ML-G0W0 with spin-orbit coupling gives Ca₃Cd₂As₂Se₂ (#166) an estimated VBM–CBM gap of 1.92 eV.
ML-DFT-HSE06 gives Cs₃Sc₂AlZn₂O₈ (#14) an estimated VBM–CBM gap of 4.81 eV.
ML-DFT-HSE06 gives NaCaCeF₆ (sodium calcium cerium fluoride) (#143) an estimated VBM–CBM gap of 4.92 eV.
ML-DFT-HSE06 predicts that Sr₈Mn₅Ti₃O₂₃ (strontium manganese titanium oxide) (#25) has an estimated VBM–CBM gap of 0.00 eV.
ML-DFT-HSE06 gives MgTa₂O₆ (magnesium tantalum oxide) (#31) an estimated VBM–CBM gap of 4.54 eV.
ML-DFT-HSE06 gives K₂CaNpTe₄ (potassium calcium neptunium telluride) (#10) an estimated VBM–CBM gap of 1.27 eV.
ML-DFT-HSE06 predicts that Fr6H2Br3Cl (C2/m) has an estimated VBM–CBM gap of 3.88 eV.
ML-DFT-HSE06 gives Zn4SiN4 (Cmcm) an estimated VBM–CBM gap of 1.70 eV.
ML-GW (G₀W₀@r2SCAN) predicts that Tl₂Se₃ (thallium selenide) (#140) has an estimated VBM–CBM gap of 0.73 eV.
ML-DFT-HSE06 gives Y2Zn3Cu3As3O5 (C2) an estimated VBM–CBM gap of 0.00 eV.
ML-DFT-HSE06 gives NbGaSi₄Ni₂ (#61) an estimated VBM–CBM gap of 0.00 eV.
ML-DFT-HSE06 gives Cd₂O₃Br (#74) an estimated VBM–CBM gap of 0.65 eV.
ML-DFT-HSE06 gives Lu₂V₄Cu₂MoO₁₆ (#98) an estimated VBM–CBM gap of 1.46 eV.
ML-DD-r2SCANH with spin-orbit coupling predicts that Ag2WSe4 (I-42m) has an estimated VBM–CBM gap of 1.87 eV.
ML-DFT-HSE06 gives CePu₂O₆ (cerium plutonium oxide) (#71) an estimated VBM–CBM gap of 2.44 eV.
ML-DFT-HSE06 predicts that Ba₂ScNbO₆ (barium scandium niobium oxide) (#225) has an estimated VBM–CBM gap of 4.21 eV.